Surrogate-model predictions for real and hypothetical materials (not calculations).

crystal & space group & theory & predicted band gap E$_{g}$ [eV] \\
\hline
Rh$_{5}$Sn$_{3}$Zr$_{3}$Ca$_{3}$N$_{6}$ & Imm2, no. 44 & ML-HSE06 & 0.00 \\
Pu$_{7}$CeSr$_{8}$Cs$_{16}$O$_{48}$ & Fm-3m, no. 225 & ML-HSE06 & 2.54 \\
Ca$_{3}$Li$_{8}$SrO$_{8}$ & P-3m1, no. 164 & ML-HSE06 & 5.84 \\
Sr2TeBr2 & R-3m & ML-HSE06 & 3.62 \\
Cu3Tc4HgO12 & P-1 & ML-HSE06 & 1.47 \\
AgMg7Cd23BS32 & Cm & ML-HSEsol & 2.02 \\
AlCsTe$_{2}$ & C2/c, no. 15 & an ML model of an optimally tuned hybrid with spin-orbit coupling & 3.70 \\
KTiO$_{10}$N$_{3}$ & P2$_{1}$, no. 4 & ML-HSE06 & 4.30 \\